Estimates, from a fitted model

# ML-estimated nanoindentation hardness [GPa]; ML-estimated melting point [K]
Pd2.93Mg0.07Pb: 2.17 1328
TiGa: 4.24 1736
YFeS4: 3.94 1318
LiMn2Ge2: 4.43 1169
TbRh3P: 5.1 1796
Bi0.25Sb1.75Pt: 6.5 1389
Ta0.6V0.4C: 33.2 3266
Ga1.98Bi0.02O3: 13.0 1970
Co4SiB4: 17.9 1702
CsVAs2S7: 1.34 812
TbHo2NbO7 (space group Cmcm): 9.1 2279
YNi6: 4.84 1681
NiN2: 14.3 1238
Dy20YMgAl6Ru2: 2.88 1224
HfZn2Ni2Pd2As4: 4.56 1258
AlB7Ru3Rh: 14.1 1858